{"formula": "SiGe (100)/ScNiSi interface", "xc": "ML-r2SCAN meta-GGA", "interface energy [J m-2]": 0.79}
{"formula": "InGaP₂ (110)/ScB₂ interface", "xc": "ML-r2SCAN meta-GGA", "interface energy [J m-2]": 0.79}
{"formula": "Ge (110)/Zr₃Co interface", "xc": "ML-r2SCAN meta-GGA", "interface energy [J m-2]": -0.74}
{"formula": "Si (100)/CuS₂ interface, with Sr segregated at the interface", "xc": "ML-r2SCAN meta-GGA", "interface energy [J m-2]": -0.59}
{"formula": "TaSi2 on β-Ga2O3(100)", "xc": "ML-r2SCAN meta-GGA", "interface energy [J m-2]": 1.13}
{"formula": "AlN (0001)/Nb₃Au interface", "xc": "ML-r2SCAN meta-GGA", "interface energy [J m-2]": 2.14}
{"formula": "Ga₂AsP (110)/V₂B₃ interface", "xc": "ML-r2SCAN meta-GGA", "interface energy [J m-2]": 1.76}
{"formula": "ZnO (0001̄)/TiGe₂ interface", "xc": "ML-r2SCAN meta-GGA", "interface energy [J m-2]": -1.23}
{"formula": "ZnTe (110)/TiAl₃ interface", "xc": "ML-r2SCAN meta-GGA", "interface energy [J m-2]": 1.13}
{"formula": "AlGaSb₂ (001)/TaMoN interface", "xc": "ML-r2SCAN meta-GGA", "interface energy [J m-2]": 0.41}
{"formula": "GaN (101̄0)/ScNi₂Ga interface", "xc": "ML-r2SCAN meta-GGA", "interface energy [J m-2]": 0.27}
{"formula": "Ag3Sn on diamond(110)", "xc": "ML-r2SCAN meta-GGA", "interface energy [J m-2]": 4.49}
{"formula": "6H-SiC (0001)/ScGa₂ interface", "xc": "ML-r2SCAN meta-GGA", "interface energy [J m-2]": 1.54}
{"formula": "Rh2Sb on 3C-SiC(001)", "xc": "ML-r2SCAN meta-GGA", "interface energy [J m-2]": 0.86}
{"formula": "YB12 on AlSb(110)", "xc": "ML-r2SCAN meta-GGA", "interface energy [J m-2]": 1.41}
{"formula": "PdSn on AlGaN2(000-1)", "xc": "ML-r2SCAN meta-GGA", "interface energy [J m-2]": 2.17}
{"formula": "Cd₂SeTe (001)/PtSi interface", "xc": "ML-r2SCAN meta-GGA", "interface energy [J m-2]": 0.78}
{"formula": "InP (110)/ScAg interface", "xc": "ML-r2SCAN meta-GGA", "interface energy [J m-2]": -1.35}
{"formula": "GaAs (100)/Ba interface", "xc": "ML-r2SCAN meta-GGA", "interface energy [J m-2]": -2.39}
{"formula": "H-terminated diamond (100)/Mo₂C interface", "xc": "ML-r2SCAN meta-GGA", "interface energy [J m-2]": 3.23}
{"formula": "Zr3Au on CdSe(000-1)", "xc": "ML-r2SCAN meta-GGA", "interface energy [J m-2]": -0.65}
{"formula": "InGaP₂ (110)/ErSi interface", "xc": "ML-r2SCAN meta-GGA", "interface energy [J m-2]": -0.45}
{"formula": "diamond (100)/YAu interface", "xc": "ML-r2SCAN meta-GGA", "interface energy [J m-2]": 3.22}
{"formula": "CdZnTe₂ (110)/V₃Pt interface", "xc": "ML-r2SCAN meta-GGA", "interface energy [J m-2]": 1.33}
{"formula": "TiB2 on c-BN(001)", "xc": "ML-r2SCAN meta-GGA", "interface energy [J m-2]": 3.72}
{"formula": "Si (111)/Ti₂In₅ interface", "xc": "ML-r2SCAN meta-GGA", "interface energy [J m-2]": 0.84}
{"formula": "Sn on Ga2AsP(001)", "xc": "ML-r2SCAN meta-GGA", "interface energy [J m-2]": 0.50}
{"formula": "InP (100)/Ti₅Ge₃ interface", "xc": "ML-r2SCAN meta-GGA", "interface energy [J m-2]": -0.04}
{"formula": "YIn on GaSb(110)", "xc": "ML-r2SCAN meta-GGA", "interface energy [J m-2]": -0.52}
{"formula": "AlGaAs₂ (001)/HfCo₂ interface", "xc": "ML-r2SCAN meta-GGA", "interface energy [J m-2]": 0.88}
{"formula": "BP (001)/Ni₂In interface", "xc": "ML-r2SCAN meta-GGA", "interface energy [J m-2]": 0.59}
{"formula": "PtSn4 on GaSb(001)", "xc": "ML-r2SCAN meta-GGA", "interface energy [J m-2]": 0.49}